# Output of a DFT surrogate for possibly hypothetical materials

With an ML model of the study of adsorption in HSE06 (starting from r²SCAN's structures), we obtain for the Sr<sub>4</sub>Pt<sub>3</sub>Au(210) surface (P4/mmm, No. 123) an E<sub>ads</sub> of OH (HSE06) of -1.2 eV.
Calculations on the Ag<sub>4</sub>In<sub>6</sub>PtSn<sub>6</sub>(211) surface (Im-3m, No. 229) with ML-RPBE yield a ΔE<sub>ads</sub>(CH<sub>3</sub>) at the RPBE level of 1.0 eV.
With ML-RPBE, we obtain for the LaNdTi<sub>5</sub>W<sub>5</sub>(10-11) surface (P6/mmm, No. 191) a ΔE_O (RPBE) of -2.8 eV.
With ML-RPBE, we obtain for the (20-1) surface of Ti2Ni2Cu3 (C2/m) a ΔE_O (RPBE) of -1.6 eV.
Calculations on the (110) surface of Zr4GeSi3 (Pm) with ML-RPBE yield a ΔE_H (RPBE) of -0.3 eV.
With ML-r2SCAN, we obtain for the CaInGa(100) surface (Pnma, No. 62) a hydrogen adsorption energy calculated with the r²SCAN functional of -0.3 eV.
With ML-RPBE, we obtain for the NbRu<sub>2</sub>Cu(110) surface (P4/mmm, No. 123) a ΔE_H (RPBE) of -0.7 eV.
With an ML model of the study of adsorption in HSE06+D4 (starting from r²SCAN's structures), we obtain for the CrSe<sub>3</sub>(010) surface (Cmcm, No. 63) a ΔE_H* (HSE06+D4) of 0.5 eV.
Calculations on the chromium disilicide(110) surface (I4/mmm, No. 139) with ML-RPBE yield a ΔE_N (RPBE) of -0.6 eV.
Calculations on the TaTi<sub>3</sub>N<sub>4</sub>(10-10) surface (P6<sub>3</sub>/mmc, No. 194) with an ML model of the study of adsorption in HSE06 (starting from r²SCAN's structures) yield an E<sub>ads</sub> of OH (HSE06) of -2.1 eV.
Calculations on the Sc<sub>3</sub>RhPt<sub>2</sub>(201) surface (Cmmm, No. 65) with an ML model of the study of adsorption in HSE06+D4 (starting from r²SCAN+rVV10's structures) yield a ΔE_O* (HSE06+D4) of -1.9 eV.
With ML-BEEF-vdW, on RPBE's structures, we obtain for the Y<sub>4</sub>Cu<sub>2</sub>AuIr<sub>8</sub>(001) surface (P-4m2, No. 115) a CH<sub>3</sub> adsorption energy (BEEF-vdW) of 0.4 eV.
Calculations on the Ti<sub>2</sub>FeAu(113) surface (P4/mmm, No. 123) with ML-RPBE yield a ΔE_H (RPBE) of -0.7 eV.
With ML-RPBE, we obtain for the Ba<sub>3</sub>V<sub>4</sub>Ag<sub>3</sub>(0001) surface (R3m, No. 160) a ΔE<sub>ads</sub>(COOH) at the RPBE level of -1.3 eV.
With an ML model of the study of adsorption in HSE06 (starting from r²SCAN's structures), we obtain for the (001) surface of SrCa3GeSi (P21/m) an O adsorption energy (HSE06) of -1.5 eV.
With ML-RPBE, we obtain for the Mg<sub>14</sub>ZnCrO<sub>16</sub>(010) surface (Pmmm, No. 47) a ΔE_N (RPBE) of 1.1 eV.
With ML-RPBE, we obtain for the (110) surface of Al3Ga6Si2SnTe12 (C2/c) a ΔE_H (RPBE) of -0.2 eV.
With ML-RPBE, we obtain for the SrCaV<sub>2</sub>(001) surface (Pmma, No. 51) a ΔE_H (RPBE) of -0.5 eV.
With ML-RPBE, we obtain for the molybdenum disilicide(100) surface (Pnma, No. 62) a ΔE_H (RPBE) of -0.3 eV.
With ML-r2SCAN, we obtain for the Y<sub>2</sub>Pd<sub>2</sub>Ge(20-1) surface (C2/c, No. 15) a hydrogen adsorption energy calculated with the r²SCAN functional of -0.7 eV.
With an ML model of the study of adsorption in HSE06 (starting from r²SCAN's structures), we obtain for the Sc<sub>4</sub>SbTeSe<sub>2</sub>(001) surface (P2/m, No. 10) an E<sub>ads</sub> of NH<sub>3</sub> (HSE06) of -1.1 eV.
Calculations on the MoZn<sub>2</sub>(110) surface (Immm, No. 71) with ML-RPBE yield a ΔE<sub>ads</sub>(CH<sub>3</sub>) at the RPBE level of 0.7 eV.
With an ML model of the study of adsorption in HSE06 (starting from r²SCAN's structures), we obtain for the Li<sub>3</sub>Al<sub>5</sub>As<sub>6</sub>Au<sub>2</sub>S<sub>4</sub>(001) surface (P2<sub>1</sub>, No. 4) an E<sub>ads</sub> of CO (HSE06) of -0.4 eV.
Calculations on the tantala(130) surface (Cmcm, No. 63) with an ML model of the study of adsorption in HSE06+D4 (starting from r²SCAN's structures) yield a HSE06-D4 adsorption energy of CO of -0.6 eV.